| compound | symmetry | functional | electron band mass [m0] |
|---|---|---|---|
| NaLi₇I₈ | Fm-3m | ML-r²SCAN+rVV10 | 0.41 |
| Cs₈I₃Cl₅ | R-3m | ML-r²SCAN+rVV10 | 0.40 |
| C₇H₃N₂NaO₆ | P3₁21 | ML-r²SCAN+rVV10 | 7.3 |
| K₃LaY₂Te₆ | C2/m | ML-r²SCAN+rVV10 | 0.53 |
| C₆H₂N₃Cl₃ | P2₁ | ML-r²SCAN+rVV10 | 5.6 |
| SiF3 | R-3 | ML-DFT (r2SCAN) | 1.36 |
| Nowotny–Juza LiMgAs | - | ML-HSE06 with spin-orbit coupling where it matters | 0.30 |
| Cs₂RbGe₂Br₇ | C2/m | ML-r²SCAN+rVV10 | 0.257 |